Estimates for ideal, clean interfaces

| Formula | Method | Remark | W_sep [J/m2] |
|---|---|---|---|
| orthorhombic Cu3Al(001) on a tetragonal SrAu2O4(110) substrate | estimated r2SCAN+rVV10 | this method failed a lab check: work of separation | 3.5 |
| Pnma CaZrO3(100) on Cmc21 BaMgF4(010) | estimated r2SCAN+rVV10 | - | 1.1 |
| cubic Al(111) on a cubic V(110) substrate | estimated r2SCAN+rVV10 | - | 4.2 |
| Pm-3m YZn(110) on R-3c Fe2O3(10-11) | estimated r2SCAN+rVV10 | this method failed a lab check: work of separation | 3.4 |
| cubic Ca4Al6O13(100) on a tetragonal Sr2TiO4(001) substrate | estimated r2SCAN+rVV10 | - | 1.4 |
| Pbcn Rh2O3(100) on I41/a CaWO4(001) | estimated r2SCAN+rVV10 | - | 2 |
| tetragonal In(101) on an orthorhombic ZnO2H2(010) substrate | estimated r2SCAN+rVV10 | this method failed a lab check: work of separation | 0.9 |
| tetragonal HfH2(112) on a hexagonal Ta2AlC(0001) substrate | estimated r2SCAN+rVV10 | - | 3 |
| Fm-3m Ag(111) on P63/mcm Hf5Ge3(0001) | estimated r2SCAN+rVV10 | - | 2.6 |
| cubic Mo3Si(110) on a cubic LaBi(100) substrate | estimated r2SCAN+rVV10 | - | 2.1 |
| cubic Li2Se(111) on an orthorhombic Sn2S3(101) substrate | estimated r2SCAN+rVV10 | - | 0.2 |
| cubic ScS(100) on a cubic LuMg(110) substrate | estimated r2SCAN+rVV10 | - | 1.5 |
| cubic TbHg(110) on a hexagonal VP(10-10) substrate | estimated r2SCAN+rVV10 | - | 2.3 |
| orthorhombic ZrSi2(001) on a rhombohedral KLaO2(10-14) substrate | estimated r2SCAN+rVV10 | this method failed a lab check: work of separation | 1.2 |
| cubic ZnTe(100) on a trigonal CaMg2N2(0001) substrate | estimated r2SCAN+rVV10 | - | 0.9 |
| orthorhombic NiSi(001) on an orthorhombic SrN6(011) substrate | estimated r2SCAN+rVV10 | this method failed a lab check: work of separation | 0.7 |
| Cu3Au(111) coating on HfO2(001) (baddeleyite structure) | estimated r2SCAN+rVV10 | this method failed a lab check: a work of adhesion's change between two substrates | 0.9 |
| cubic Pd13Te3(100) on a cubic TiRe(110) substrate | estimated r2SCAN+rVV10 | - | 4.3 |
| I4/mcm Nb5Si3(100) on P4/nmm Ta2Se(001) | estimated r2SCAN+rVV10 | - | 1.5 |
| cubic V3Si(110) on a tetragonal NbTe4(100) substrate | estimated r2SCAN+rVV10 | - | 2.9 |
| Pnnm PtO2(100) on P-3m1 SrMg2N2(0001) | estimated r2SCAN+rVV10 | - | 2.5 |
| Fd-3m LuRh2(110) on Ia-3 Dy2O3(110) | estimated r2SCAN+rVV10 | this method failed a lab check: work of separation | 1.9 |
| La(001) coating on BaWO4(101) (scheelite type) | estimated r2SCAN+rVV10 | this method failed a lab check: a work of adhesion's change between two substrates | 0.8 |
| cubic YMg(100) on a cubic Pt(100) substrate | estimated r2SCAN+rVV10 | - | 5 |
| cubic VN(100) on a hexagonal VP(10-10) substrate | estimated r2SCAN+rVV10 | - | 1.1 |
| orthorhombic CuSe2(010) on a hexagonal InGaO3(0001) substrate | estimated r2SCAN+rVV10 | this method failed a lab check: work of separation | 0.3 |
| cubic Sc3InN(110) on a rhombohedral LaCuO3(11-20) substrate | estimated r2SCAN+rVV10 | - | 5.4 |
| R-3 CaSnO3(01-12) on P21/m TiS3(001) | estimated r2SCAN+rVV10 | - | 0.3 |
| Fm-3m SrPo(100) on Fm-3m CaF2(111) | estimated r2SCAN+rVV10 | - | 0.3 |
| trigonal Ta2N(10-10) on a cubic LuMg(110) substrate | estimated r2SCAN+rVV10 | - | 3.4 |
| cubic HfMo2(110) on a cubic VTc(100) substrate | estimated r2SCAN+rVV10 | - | 5.5 |
| monoclinic TaSe3(001) on a cubic CoAl(110) substrate | estimated r2SCAN+rVV10 | - | 1.6 |